Neural-network predictions for materials that may not exist

Calculations on Mg3Al2In4Si3P12 in P-1 with ML-DFT-r2SCAN yield a static dielectric constant κ of 11.4.